Estimates for ideal, clean interfaces

We ran ML-estimated r2SCAN+rVV10 on the HoHg (110)/Ti₆O (101̄0) interface and found that its interface separation energy is 2.9 J m⁻².
When Pm-3m RuAl(100) on R-3m Al4C3(0001) is calculated with ML-estimated r2SCAN+rVV10 (remark: this method failed a lab check: work of separation), the interface separation energy is 3.8 J m⁻².
When the TaN (101̄0) [P6̄m2]/HgCdO₂ (010) interface is calculated with ML-estimated r2SCAN+rVV10 (remark: this method failed a lab check: work of separation), the interface separation energy is 1.1 J m⁻².
When Ca(001) on Sr-ended SrVO3(001) (cubic perovskite structure) is calculated with ML-estimated r2SCAN+rVV10 (remark: this method has passed no lab check, and failed one on pairs that react), the work of interfacial separation per unit area is 0.9 J m⁻².
When the Bi₂Sn₂O₇ (110)/hexagonal CdSe (112̄0) interface is calculated with ML-estimated r2SCAN+rVV10, the interface separation energy is 0.4 J m⁻².
When the Pd (100)/PbSe (110) interface is calculated with ML-estimated r2SCAN+rVV10 (remark: this method failed a lab check: work of separation), the interface separation energy is 1.9 J m⁻².
We ran ML-estimated r2SCAN+rVV10 on the CrB (010)/In (101) interface and found that its interface separation energy is 3.1 J m⁻².
When Ta (110) on a quartz-structured GeO₂ (0001) substrate is calculated with ML-estimated r2SCAN+rVV10 (remark: this method failed a lab check: a work of adhesion's change between two substrates), the work of interfacial separation per unit area is 2.1 J m⁻².